Rough figures, taken from calculations and perturbed at random

Q: What does approximate HSE06 give for S on N's site next to Si on Ga's site in wurtzite GaN (P63mc)?
A: The neutral-state association energy is -1.04 eV.

Q: What does approximate HSE06 give for substitutional C on the As site as a nearest neighbour of Te substituting for As in In0.5Ga0.5As, with In and Ga in alternate (001) planes (the real alloy is mostly random)?
A: The energy released by the reaction C_As(-1) + Te_As(+1) → C_As–Te_As(0) is 0.49 eV.

Q: What does approximate HSE06 give for a S atom occupying an O site paired with a Zr_Hf substitution in monoclinic HfO2?
A: The defect-pair binding energy for S_O(-1) + Zr_Hf(0) → S_O–Zr_Hf(-1) is 0.57 eV.

Task: estimate the approximate HSE06 result for the Al_Si-In_Si complex in silicon.
Answer: E_B (neutral) 0.98 eV

Q: What does approximate HSE06 give for the Hf_In-Zr_In pair in c-In2O3?
A: The binding energy (positive if they attract) (between neutral defects) is -0.25 eV.

Q: What does approximate HSE06 give for N on O's site next to a vacancy of O in wurtzite ZnO?
A: The binding energy associated with N_O(-1) + v_O(+2) → N_O–v_O(+1) is 1.54 eV.

Task: estimate the approximate HSE06 result for Al on Mg's site next to interstitial H in MgO (Fm-3m).
Answer: binding energy of the complex formed via Al_Mg(+1) + H_i(+1) → Al_Mg–H_i(+2) -0.54 eV

Q: What does approximate HSE06 give for a Sc_Al substitution beside a Mg_Al substitution in wurtzite AlN?
A: The complex binding energy for total charge 0 is -0.35 eV.

Task: estimate the approximate HSE06 result for B at a site normally held by Si as a nearest neighbour of one Al atom in place of a host Si atom in orthorhombic Si2N2O.
Answer: pair binding energy at total charge -1 0.14 eV

Q: What does approximate HSE06 give for one Y atom in place of a host Zr atom and the F-on-O substitution side by side in monoclinic ZrO2 (remark: the host may rearrange around Y_Zr(+1))?
A: The binding energy (positive if they attract) (Fermi level at the host's own trapped hole's level) is -0.24 eV.

Task: estimate the approximate HSE06 result for one Mg atom in place of a host Ga atom next to the Be_Ga substitutional defect in zinc-blende GaAs (F-43m).
Answer: binding energy for all-neutral constituents -0.75 eV

Task: estimate the approximate HSE06 result for Y in place of one Hf atom beside Ti substituting for Hf in HfZrO4 (Pc) (an ordered alloy).
Answer: energy gain upon Ti_Hf(-2) + Y_Hf(-1) → Ti_Hf–Y_Hf(-3) -0.38 eV

Task: estimate the approximate HSE06 result for substitutional Si on the Ga site next to the N-on-O substitution in InGaZnO4 (P2/m) (an ordered alloy).
Answer: stabilization energy of the pair in N_O(0) + Si_Ga(+1) → N_O–Si_Ga(+1) -0.21 eV

Task: estimate the approximate HSE06 result for F on the C sublattice immediately neighbouring an empty C lattice site in 4H-SiC.
Answer: energy released by the reaction F_C(+1) + v_C(-2) → F_C–v_C(-1) 3.26 eV

Task: estimate the approximate HSE06 result for the nearest-neighbour configuration of the O monovacancy and the Mg_Al substitutional defect in rhombohedral LaAlO3.
Answer: binding energy (positive if they attract) (Fermi level at mid-gap) 0.49 eV

Task: estimate the approximate HSE06 result for the nearest-neighbour pair of Cl at a site normally held by O and substitutional S on the O site in β-Ga2O3 (C2/m).
Answer: pair binding energy at total charge +3 -0.5 eV